Estimates, from a fitted model

For each compound: ML-estimated band gap [eV]; ML-estimated Debye temperature [kelvins]; ML-estimated Young's modulus E [GPa]; ML-estimated linear coefficient of thermal expansion [10⁻⁶/K]; ML-estimated static dielectric constant
Dy(GaS2)3: 2.77 290 69 10.2 13.0
BaV2IrO8 (No. 12): 1.21 310 81 7.7 11.8
In2BAs3O12: 4.25 370 78 9.4 7.2
Li2PdS2: 1.50 300 55 21.6 13.1
ZnBiO2F: 2.98 290 98 11.5 27.6
Ag0.9Cu2.1SbS4: 0.99 260 59 9.3 12.7
Zr2Ru2IO9: 1.35 390 143 6.5 19.2
Sm3GaTe6: 0.81 190 57 13.3 18.7
H0.12Na1.88O2Zn: 3.40 380 67 18.2 8.3
Sr0.1Nb2Pb0.9O6: 3.13 370 141 6.9 83
Al0.74Ga0.26Sb0.6P0.4: 1.58 340 93 4.9 12.2
SmTiNbO6: 3.54 480 176 7.5 33.5
Gd0.97Pr0.03H3O3: 5.68 390 82 15.4 13.8
Nb1.6Ta0.4O5: 3.41 440 169 2.1 42.9
MgCo0.05Zn0.95PdO4: 1.98 480 166 8.3 10.1
AlGaS4Ag2: 3.00 260 58 6.2 7.9